| compound | symmetry | case | theory | remark | result |
|---|---|---|---|---|---|
| (102̄)-oriented Ta₃LaO₉ surface | P2₁/m | from the bulk band edges | ML-r2SCAN | - | valence band maximum below the vacuum level 7.28 eV |
| CdLaO₃ | C2/c | - | ML-r2SCAN+U | - | average linear thermal expansion coefficient at 300 K 8.6 ppm/K |
| Ba₃PaV₃Ge₃Ir | P2₁3 | - | ML-r2SCAN | - | r2SCAN plasma frequency 1.23 eV |
| Sc₅Si₃/InAlAs₂(110) Schottky junction | - | - | ML-r2SCAN | - | interfacial energy per unit area (γ_int) -0.28 J/m² |
| (111̄)-oriented In₂Ni₂La surface | C2/m | - | ML-PBEsol | - | E_vac − E_F 3.50 eV |
| P4/mmm TiAlN2(001) [rock salt (100)] on Pca21 HfO2(210) | - | - | ML-r2SCAN+rVV10 with HSE06 band edges | this method failed a lab check | electron barrier height 1.19 eV |
| PtZn | P4/mmm | - | ML-r2SCAN | - | average linear thermal expansion coefficient at 300 K 12.4 ppm/K |
| a-Mg–Al–La–Si–O (17.1 at.% Mg, 15 at.% Al, 7.7 at.% La, 3 at.% Si and 57.2 at.% O) | - | - | ML-r2SCAN | a learned potential made the glass | energy of formation per atom -3.13 eV per atom |